Estimated by a model fitted to DFT

estimated r2SCAN run on rhombohedral LiTaO3, Re(i)^+3 finished: energy barrier for diffusion (excluding formation) = 2.18 eV
surrogate HSE06 run on hexagonal GaN, P_Ga-Cl_i pair (remark: shallow levels aren't counted) finished: +3/+2 level below the conduction band minimum = 1.96 eV